Estimates, from a fitted model

Columns: ML-estimated formation enthalpy [eV/atom]; ML-estimated atomic volume Ω [Å³]; ML-estimated melting point [K]
Sr3V2P6O23 | -2.75, 12.75, 1261
Fe3Te4 | -0.16, 21.4, 1086
K2InAgCl6 | -1.61, 27.2, 728
MnO13Se6 | -1.02, 14.45, 743
NaFe(SO4)2 | -1.73, 12.43, 937
P2Mo3S13 | -0.47, 23.7, 820
Cu2Ge (Fm-3m) | -0.01, 13.45, 944
HfPd2 | -0.82, 16.59, 1975
Ga2Sb | -0.08, 23.2, 532
SmCrF6 | -3.63, 14.41, 1439
InBi3 | -0.05, 31.0, 457
Cs2SnF6 | -2.98, 19.76, 921
HIr2 | 0.13, 10.67, 1514
V0.7Fe1.88Al0.25O4 (Fd-3m) | -2.03, 10.59, 1672
Ni13Pb9 | -0.02, 16.42, 1035
Cu0.92Mn1.87Zn0.2S4 | -0.71, 17.68, 1220